crystal	symmetry	case	functional	remark	result
cubic Hf$_2$PtCo (210)	Fm$\bar{3}$m, #225	-	ML-r²SCAN	-	workfunction 3.82 eV
monoclinic antimony orthophosphate (SbPO$_4$)	P2$_1$/m, #11	-	ML-r²SCAN+rVV10	-	modulus of rigidity (G) 27.7 GPa
triclinic Ba$_2$VO$_2$F$_5$	P$\bar{1}$, #2	-	ML-r²SCAN	-	incompressibility 50.9 GPa
amorphous Se81Al19 oxynitride with 37% N	-	-	an ML model of a learned potential	-	density 3.69 g/cm^3
hexagonal cobalt metal (Co)	P6$_3$/mmc, #194	aluminum dissolved at low concentration	ML-r²SCAN	-	solution energy E$_{sol}$ (elemental solute reference) -0.83 eV
two-layer CaMnP2S6	-	-	ML-r²SCAN+rVV10	this method failed a lab check	work of separation 0.239 J/m^2
1L-WSSe (Se side down) contacted by Ru(10$\bar{1}$0)	-	-	ML-r²SCAN+rVV10 with HSE06 band edges	this method failed a lab check	Schottky barrier height for electrons 1.00 eV
trigonal LiLaZnAs$_2$	P3m1, #156	N dopant on an As site	ML-HSE06	further charges may be stable	donor level (+/0) above E$_v$ 0.01 eV